Compound  Functional  Remark  Electron barrier from the first layer into the second [eV]
In₀.₈₁₂₅Ga₀.₁₈₇₅As₀.₆₈₇₅P₀.₃₁₂₅/In₀.₂₅Al₀.₃₁₂₅Ga₀.₄₃₇₅As heterostructure, pseudomorphic on GaAs(001)  ML-HSE06 + SOC  this method failed a lab check  0.51
In₀.₂₅Al₀.₁₂₅Ga₀.₆₂₅As/Al₀.₁₂₅Ga₀.₈₇₅As₀.₈₇₅P₀.₁₂₅ heterostructure, pseudomorphic on AlP(110)  ML-HSE06 + SOC  this method failed a lab check  0.29
MgS₁₋ₓSeₓ (x = 0.625)/Hg₀.₀₆₂₅Cd₀.₈₁₂₅Mg₀.₁₂₅S₀.₈₁₂₅Se₀.₁₈₇₅ heterostructure, pseudomorphic on GaAs(001)  ML-HSE06 + SOC  this method failed a lab check  -1.26
In0.3125Ga0.6875As/Zn0.5Cd0.5Se on InP(001)  ML-HSE06 + SOC  this method failed a lab check  0.22
InₓGa₁₋ₓN (x = 0.0625)/InₓAl₁₋ₓN (x = 0.375) heterostructure, pseudomorphic on GaN(0001)  ML-HSE06 + SOC  this method failed a lab check  -0.22
Cd0.625Mg0.375S0.4375Se0.5625/Al0.375Ga0.625Sb on InAs(001)  ML-HSE06 + SOC  this method failed a lab check  0.70
MgS₁₋ₓSeₓ (x = 0.5625)/MgS₁₋ₓSeₓ (x = 0.375) heterostructure, pseudomorphic on InP(001)  ML-HSE06 + SOC  this method failed a lab check  0.04
Sn₁₋ₓGeₓ (x = 0.875)/AlAs₁₋ₓSbₓ (x = 0.875) heterostructure, pseudomorphic on GaAs(001)  ML-HSE06 + SOC  this method failed a lab check  -0.03